Surrogate-model predictions

Within surrogate HSE06, the Sr_Hf-Mn_i pair in monoclinic HfO2 (remark: shallow levels aren't counted) is found to have a E(+3/+2) − E_VBM of 0.97 eV.

O replacing a Si atom next to interstitial Fe in silicon was studied in surrogate HSE06, where its binding energy (positive if they attract) (O_Si(0) + Fe_i(0) → O_Si–Fe_i(0)) equals 1.6 eV.

A complex of a Cr atom at an interstitial site and interstitial Ni in wurtzite GaN in P63mc was studied in surrogate HSE06, where its binding energy of the +3 complex equals -0.64 eV.

The first-neighbour pair formed by Hf on the Si sublattice and S substituting for O in α-quartz SiO2 was studied in estimated HSE06, where its equilibrium binding energy at the valence band's top equals 2.55 eV.

Se migration by the interstitial mechanism in ZrO2 in P21/c (monoclinic, charge 0) was studied in ML-estimated r2SCAN, where its migration energy equals 2.07 eV.

The interstitial Fe atom [+1] in SiC in F-43m (3C) was studied in ML-predicted r2SCAN, where its hopping barrier for long-range diffusion equals 2.51 eV.

Within ML-HSE06, a missing gallium atom beside hafnium in place of one gallium atom in zinc-blende GaAs is found to have a neutral binding energy of 1.64 eV.

The Ge_Hf-La_Hf complex in Hf0.5Zr0.5O2 in hafnia's polar orthorhombic form, with Hf and Zr in alternate (001) planes was studied in ML-HSE06, where its pair binding energy for a Fermi level at mid-gap equals 0.4 eV.